Estimates from a network trained on simulations for possibly hypothetical materials (not calculations)

Mg2InCu3SbAu (P-4m2) was studied in ML-HSE06, where its predicted band gap equals 0.00 eV.